orthorhombic AuHfRuS3 (Cmcm) by ML-r2SCAN → resistivity times mean free path 38 ×10⁻¹⁶ Ω m²
Sr2ZrRh4Ga3 (P-4m2) by ML-r2SCAN → resistivity times mean free path 23 ×10⁻¹⁶ Ω m²
La2CuF4Ga3 (P-4m2) by ML-r2SCAN → resistivity times mean free path 26 ×10⁻¹⁶ Ω m²
trigonal CaNi2P2 (P-3m1) by ML-r2SCAN → resistivity times mean free path 11 ×10⁻¹⁶ Ω m²
Th3Te6AsP2 (P4/mmm) by ML-r2SCAN+rVV10 → resistivity times mean free path 19 ×10⁻¹⁶ Ω m²
monoclinic Rh3CuSi2 (C2/m) by ML-r2SCAN → resistivity times mean free path 14 ×10⁻¹⁶ Ω m²
ZrMg2In (Pmma) by ML-r2SCAN → resistivity times mean free path 21 ×10⁻¹⁶ Ω m²
monoclinic Y4BO (P2/m) by ML-r2SCAN → resistivity times mean free path 35 ×10⁻¹⁶ Ω m²
cubic NbNiAuPt (F-43m) by ML-r2SCAN → resistivity times mean free path 22 ×10⁻¹⁶ Ω m²
cubic Mg4Rh7Ta6 (Im-3m) by ML-r2SCAN → resistivity times mean free path 27 ×10⁻¹⁶ Ω m²
orthorhombic Au4Pt3Ir (Pmm2) by ML-r2SCAN → resistivity times mean free path 11 ×10⁻¹⁶ Ω m²
tetragonal V3Ru2Rh (P4/mmm) by ML-r2SCAN → resistivity times mean free path 8 ×10⁻¹⁶ Ω m²
tetragonal La2Be3AgSb4 (P-4m2) by ML-r2SCAN → resistivity times mean free path 25 ×10⁻¹⁶ Ω m²
Mo4WMn3 (P4/mmm) by ML-r2SCAN → resistivity times mean free path 15 ×10⁻¹⁶ Ω m²
tetragonal V5NiPd7Rh (I4/mcm) by ML-r2SCAN → resistivity times mean free path 17 ×10⁻¹⁶ Ω m²
Pa2H2TeSe (P-3m1) by ML-r2SCAN → resistivity times mean free path 76 ×10⁻¹⁶ Ω m²